A machine-learned model estimated all of the following values to approximate the stated functional; they are not calculations or measurements. Some random noise has been added.

The short answer is that the estimated r²SCAN segregation energy per dopant atom for the Mo_i defect at the interface of Si(100) with an overlayer of Hf5Ga3 (remark: an idealized interface) is -3.2 eV.
Note that the estimated r²SCAN interfacial dopant segregation energy for interstitial N where BaGe meets Si(111) (remark: an idealized interface) is -1.9 eV.
The predicted interfacial work of separation for rock salt-type VN(001) covered first with F at a coverage of 0.43 ML and then with Pt(111) (remark: this method has passed no lab check, and failed one on pairs that react), using estimated r2SCAN+rVV10, is about 0.6 J/m^2.
Estimated r2SCAN+rVV10 | Pb(001) on Sn-terminated 211 MAX-type Zr2SnC(0001) with C at a dose of 1.2e15 cm^-2 between them (remark: this method has passed no lab check, and failed one on pairs that react) | relaxed separation work | 1.3 J/m^2
